Read every value below as a machine-learned estimate of what the stated method would give, not as a calculation or measurement. Some random noise has been added.

Modelling a pair made of a chromium interstitial and a zinc interstitial (Cr(i)–Zn(i)) in zinc-blende GeSi (an ordered alloy) with surrogate HSE06, one finds that the Eb (isolated defects minus complex) for neutral defects is 1.28 eV.
Property: binding energy (positive if they attract) (between neutral defects); system: a pair made of sulfur in an interstitial position and palladium incorporated on the germanium sublattice in zinc-blende Si0.5Ge0.5 (an ordered alloy); surrogate HSE06 value: 1.5 eV.
For reference, the surrogate HSE06 pair binding energy for neutral pair from neutral constituents (energy cost of separating the pair) for a complex of germanium-site aluminum and vanadium in an interstitial position in zinc-blende SiGe (No. 216, chemically ordered alloy) is 1.34 eV.
For a vacancy decorated with four N on adjacent substitutional sites in diamond-cubic germanium with an interstitial N atom attached, surrogate HSE06 gives the interstitial binding energy (relative to the existing neutral cluster and a distant neutral interstitial, positive if bound) as 2.3 eV.
Modelling F on Ge's site next to S on Ge's site in zinc-blende SiGe (F-43m, an ordered alloy) with surrogate HSE06, one finds that the complex binding energy (positive means attraction) for neutral pair from neutral constituents is 1.9 eV.
